Formula	Space group	Functional	Stiffness matrix element C12 [GPa]
Ni2CrAlO6	P4/mmm	ML-r²SCAN+U	126
SrZn6Al4	P-6m2	ML-r2SCAN meta-GGA	54
Pd2AgAl8	C2/m	ML-r2SCAN meta-GGA	75
ScTaAlMo8	P63	ML-r2SCAN meta-GGA	156
LiSr3IrCl6	R-3c	ML-r2SCAN meta-GGA	27
CoBiGe	P21/c	ML-r2SCAN meta-GGA	52
Ce7Sc4ZnRu14Rh	Cm	ML-r2SCAN meta-GGA	112
Ba2AlSnN	P21/m	ML-r²SCAN+rVV10	22
Sr2RhSn	Amm2	ML-r2SCAN meta-GGA	29
I3PaSe2Br6	P21/c	ML-r²SCAN+rVV10	8
BaTi5Ag3SeS11	Cm	ML-r2SCAN meta-GGA	42
NaCaPd2Si	C2	ML-r2SCAN meta-GGA	47
Ba5SrMg4	P4/mmm	ML-r2SCAN meta-GGA	9
KBa2InBi2Te5Se2	P21/c	ML-r²SCAN+rVV10	19
BaSr2Al4In2B6O21	R32	ML-r2SCAN meta-GGA	129
BaMg2PtGe	I4mm	ML-r2SCAN meta-GGA	28
LaRh2Cu4	I4/mmm	ML-r2SCAN meta-GGA	126
Y6As2TeSe3	C2/m	ML-r2SCAN meta-GGA	31
ReRu3Si4	Im-3m	ML-r2SCAN meta-GGA	156
Sr2CuCrO3Se	P-1	ML-r2SCAN meta-GGA	63
Tl2V3Bi4PW2O24	P21/c	ML-r²SCAN+U and HSE06	26
LaRuCu2	Cmcm	ML-r2SCAN meta-GGA	73
Sr2AuMg6Si4	R-3m	ML-r2SCAN meta-GGA	31
Sr2Zr2Mn5Ag	I222	ML-r2SCAN meta-GGA	30